Machine-learning estimates, not calculations

Within surrogate HSE06, a substitutional P impurity at the N site adjacent to Mn at an interstitial site (P_{N}–Mnᵢ) in wurtzite GaN in P6₃mc is found to have an E_bind ((P_{N}–Mnᵢ)⁰ from P_{N}⁰ + Mnᵢ⁰, positive = bound) of 0.21 eV. A substitutional O impurity at the S site adjacent to a substitutional Sn impurity at the W site (O_{S}–Sn_{W}) in 2H-WS₂ was studied in ML-predicted HSE06, where its E_bind ((O_{S}–Sn_{W})⁻¹ from O_{S}⁰ + Sn_{W}⁻¹, positive = bound) equals 0.28 eV. A substitutional Be impurity at the Si site adjacent to a substitutional Cl impurity at the C site (Be_{Si}–Cl_{C}) in 3C-SiC in F4̄3m was studied in surrogate HSE06, where its E_bind (EF at the CBM, positive = bound) equals 3.13 eV. Within surrogate HSE06, a substitutional Si impurity at the Zr site adjacent to Fe at an interstitial site (Si_{Zr}–Feᵢ) in m-ZrO₂ (remark: shallow levels aren't counted) is found to have a (+4/+3) charge transition level above the VBM of 0.31 eV. Li on B's site next to Zn on B's site in cubic BAs in F-43m was studied in estimated HSE06, where its E_bind ((Li_{B}–Zn_{B})⁺¹ from Li_{B}⁰ + Zn_{B}⁺¹, positive = bound) equals 0.59 eV. Vacancy-assisted diffusion of substitutional Nb on Zn sites in zincblende ZnS (singly positive) was studied in ML-predicted r2SCAN, where its migration barrier equals 1.71 eV. Within ML-estimated HSE06, Cr migration by the interstitial mechanism in BeO in P63mc (wurtzite, charge +1) is found to have a migration barrier of 1.25 eV. K at an interstitial site adjacent to N at an interstitial site (Kᵢ–Nᵢ) in m-HfO₂ was studied in ML-HSE06, where its E_bind ((Kᵢ–Nᵢ)⁰ from Kᵢ⁺¹ + Nᵢ⁻¹, positive = bound) equals 0.61 eV.